Estimates for ideal, clean interfaces

| formula | theory | remark | W_sep [J m-2] |
|---|---|---|---|
| tetragonal Pr₂O₂Te(101) grown on orthorhombic InS(100) | ML-estimated r2SCAN+rVV10 | - | 0.5 |
| TiN(001) deposited on ZnO(112̄0) | ML-estimated r2SCAN+rVV10 | this method failed a lab check: a work of adhesion's change between two substrates | 1.1 |
| tetragonal SrWO₄(001) grown on tetragonal Ba₂HfS₄(001) | ML-estimated r2SCAN+rVV10 | - | 0.5 |
| Tl(0001) deposited on B-terminated MgB₂(0001) | ML-estimated r2SCAN+rVV10 | this method has passed no lab check, and failed one on pairs that react | 1.9 |
| Pm-3m ScAl3(100) on Pnma ZrGe(001) | ML-estimated r2SCAN+rVV10 | - | 2.2 |
| Ni(001) deposited on C49-type TiSi₂(010) | ML-estimated r2SCAN+rVV10 | this method has passed no lab check, and failed one on pairs that react | 4.3 |
| Zn(0001) deposited on WSi₂(110) | ML-estimated r2SCAN+rVV10 | this method has passed no lab check, and failed one on pairs that react | 2 |
| orthorhombic Cu₃AsS₄(010) grown on tetragonal ThSiO₄(100) | ML-estimated r2SCAN+rVV10 | - | 0.9 |
| cubic Ag(100) grown on tetragonal SrGa₄(101) | ML-estimated r2SCAN+rVV10 | - | 1.7 |
| Sc(0001) deposited on TaB(101) | ML-estimated r2SCAN+rVV10 | this method has passed no lab check, and failed one on pairs that react | 3.7 |
| cubic Rh(100) grown on orthorhombic Zr₂Se(100) | ML-estimated r2SCAN+rVV10 | - | 3.9 |
| Ca(111) deposited on Mo₂C(110) | ML-estimated r2SCAN+rVV10 | this method has passed no lab check, and failed one on pairs that react | 2.5 |
| Fe(110) deposited on LaAlO₃(112̄0) | ML-estimated r2SCAN+rVV10 | this method failed a lab check: a work of adhesion's change between two substrates | 1.5 |
| P63mc MoN(10-10) on P63/mmc Pt2Si3(10-10) | ML-estimated r2SCAN+rVV10 | - | 2.4 |
| orthorhombic Cu₃Ge(100) grown on hexagonal Nb₂AlC(0001) | ML-estimated r2SCAN+rVV10 | - | 4.2 |
| Os(0001) on Sr-ended SrZrO3(010) (orthorhombic perovskite structure) | ML-estimated r2SCAN+rVV10 | this method failed a lab check: a work of adhesion's change between two substrates | 1 |
| tetragonal Si₃Ge(110) [diamond structure (100)] grown on tetragonal BaSrTi₂O₆(110) [perovskite (100)] | ML-estimated r2SCAN+rVV10 | - | 1.9 |
| orthorhombic V₆Si₅(010) grown on tetragonal CuBSe₂(110) | ML-estimated r2SCAN+rVV10 | this method failed a lab check: work of separation | 1.5 |
| cubic ZnSe(110) grown on rhombohedral CuInO₂(112̄0) | ML-estimated r2SCAN+rVV10 | - | 1 |
| Ni(001) deposited on ZnGa₂O₄(001) | ML-estimated r2SCAN+rVV10 | this method failed a lab check: a work of adhesion's change between two substrates | 1.7 |
| P4/mmm MnPt(110) on P-3m1 Ac2O3(0001) | ML-estimated r2SCAN+rVV10 | this method failed a lab check: work of separation | 1.6 |
| hexagonal Nb₂AlC(101̄0) grown on orthorhombic Pd₂B(010) | ML-estimated r2SCAN+rVV10 | - | 3.2 |
| cubic V₃Si(110) grown on cubic Cu₁₅Si₄(110) | ML-estimated r2SCAN+rVV10 | - | 4.7 |
| tetragonal V₅Si₃(101) grown on monoclinic Ta₂Te₃(201̄) | ML-estimated r2SCAN+rVV10 | - | 1.5 |